Estimates, from a fitted model

# ML-estimated Debye temperature [K]; ML-estimated volume per atom [Å³]
YOs4Sb12 is 273 23
Ca2CdS3 is 313 23
YbPbAu2 is 128 22
KZnCl3 (Pm-3m) is 258 24
Al5Sn4 is 291 24
Li2PdGe3 is 302 16.5
InCu2Sb2S2O4 is 272 15.9
Zn0.1Mn0.9Ga2Se4 is 238 25